Estimates, from a fitted model

ML-estimated stiffness coefficient C11 [gigapascals]
H1.7F0.3 4.02
ScS0.25Se0.75 189
rubidium strontium fluoride 87
BaBr0.8Cl0.2F 72
F2 6.3
Bi12Co4Pr (space group Im-3) 111
NbPt (space group Im-3m) 441